| Formula | Symmetry | Functional | Remark | Top optical phonon [cm⁻¹] |
|---|---|---|---|---|
| InSnS2 | I4/mcm | ML-r²SCAN+rVV10 | without LO-TO splitting | 298 |